ML-r2SCAN+rVV10 and r2SCAN gives Mg₄TeSe₃ [P-43m, cubic] a maximum longitudinal piezoelectric strain coefficient of 5.6 pC/N.

ML-r2SCAN+rVV10 and r2SCAN gives CdIn₂SiAs₄ [I-42m, tetragonal] a maximum longitudinal piezoelectric strain coefficient of 0.8 pC/N.

ML-r2SCAN+rVV10 and r2SCAN predicts that Al₂S₂Se [Imm2, orthorhombic] has a maximum longitudinal piezoelectric strain coefficient of 3.8 pC/N.

ML-DFT-r2SCAN predicts that Lu6Sc5SiO17N [Cm] has a maximum longitudinal piezoelectric strain coefficient of 6.2 pC/N.

ML-DFT-r2SCAN predicts that Ca₃MgAl₄O₁₀ [Pca2₁, orthorhombic] has a maximum longitudinal piezoelectric strain coefficient of 1.1 pC/N.

ML-DFT-r2SCAN gives Mg3InAlO6 [C2221] a maximum longitudinal piezoelectric strain coefficient of 1.7 pC/N.

ML-DFT-r2SCAN gives LaInTeO₆ [P312, trigonal] a maximum longitudinal piezoelectric strain coefficient of 2.7 pC/N.

ML-r2SCAN and PBEsol+U gives CuLaCr4S8 [F-43m] a maximum longitudinal piezoelectric strain coefficient of 2.2 pC/N.

ML-DFT-r2SCAN gives Tl₂SeS₂ [I4₁md, tetragonal] a maximum longitudinal piezoelectric strain coefficient of 16.4 pC/N.

ML-DFT-r2SCAN predicts that BaTi₂SnO₆ [Amm2, orthorhombic] has a maximum longitudinal piezoelectric strain coefficient of 38.7 pC/N.

ML-DFT-r2SCAN predicts that SrZrGe₃O₉ [P2₁, monoclinic] has a maximum longitudinal piezoelectric strain coefficient of 3.1 pC/N.

ML-r2SCAN+rVV10 and r2SCAN gives KTbGeS₄ [P2₁, monoclinic] a maximum longitudinal piezoelectric strain coefficient of 4.3 pC/N.

ML-DFT-r2SCAN predicts that Mg3SiO5 [P63mc] has a maximum longitudinal piezoelectric strain coefficient of 6.6 pC/N.

ML-DFT-r2SCAN gives HgCd2S3 [Cmc21] a maximum longitudinal piezoelectric strain coefficient of 12.2 pC/N.

ML-r2SCAN+rVV10 and r2SCAN gives RbTbGeS₄ [Pm, monoclinic] a maximum longitudinal piezoelectric strain coefficient of 3.0 pC/N.

ML-r2SCAN and HSE06 predicts that Tb₄MnOSe₆ [P6₃mc, hexagonal] has a maximum longitudinal piezoelectric strain coefficient of 7.4 pC/N.

ML-DFT-r2SCAN predicts that BeSiAsP [I2₁2₁2₁, orthorhombic] has a maximum longitudinal piezoelectric strain coefficient of 1.2 pC/N.

ML-DFT-r2SCAN gives Cd4Al6O12S [I-43m] a maximum longitudinal piezoelectric strain coefficient of 2.8 pC/N.

ML-DFT-r2SCAN gives TbYO₃ [P6₃cm, hexagonal] a maximum longitudinal piezoelectric strain coefficient of 1.0 pC/N.

ML-DFT-r2SCAN gives BaB₄S₇ [Pmn2₁, orthorhombic] a maximum longitudinal piezoelectric strain coefficient of 1.4 pC/N.

ML-DFT-r2SCAN predicts that Mg₄CuO₅ [R3m, rhombohedral] has a maximum longitudinal piezoelectric strain coefficient of 3.3 pC/N.

ML-DFT-r2SCAN gives BiSnSbO₆ [P312, trigonal] a maximum longitudinal piezoelectric strain coefficient of 2.3 pC/N.

ML-DFT-r2SCAN predicts that Zn₈Hg₂S₁₁ [R3, rhombohedral] has a maximum longitudinal piezoelectric strain coefficient of 5.0 pC/N.

ML-r2SCAN+rVV10 and r2SCAN predicts that Mg₃HgSe₄ [P-43m, cubic] has a maximum longitudinal piezoelectric strain coefficient of 6.5 pC/N.

ML-DFT-r2SCAN predicts that SrGa₂As₂O₇ [R32, rhombohedral] has a maximum longitudinal piezoelectric strain coefficient of 1.6 pC/N.

ML-r2SCAN+rVV10 and r2SCAN predicts that Ag₃TaSe₄ [P-43m, cubic] has a maximum longitudinal piezoelectric strain coefficient of 5.8 pC/N.

ML-r2SCAN+rVV10 and r2SCAN gives Y₃Mg₂TiS₈ [R3c, rhombohedral] a maximum longitudinal piezoelectric strain coefficient of 5.0 pC/N.

ML-DFT-r2SCAN predicts that Mg₂HfSnO₆ [R3, rhombohedral] has a maximum longitudinal piezoelectric strain coefficient of 2.3 pC/N.

ML-DFT-r2SCAN predicts that Ba₃Sb₆Si₄O₂₆ [P-62m, hexagonal] has a maximum longitudinal piezoelectric strain coefficient of 1.9 pC/N.

ML-DFT-r2SCAN predicts that PtSbN [P2₁3, cubic] has a maximum longitudinal piezoelectric strain coefficient of 1.0 pC/N.

ML-r2SCAN+rVV10 and r2SCAN gives HgIn₂SeO₃ [P1, triclinic] a maximum longitudinal piezoelectric strain coefficient of 15.7 pC/N.

ML-DFT-r2SCAN predicts that Tm₇Mg₁₄Sb₇MoO₄₅ [C2, monoclinic] has a maximum longitudinal piezoelectric strain coefficient of 3.0 pC/N.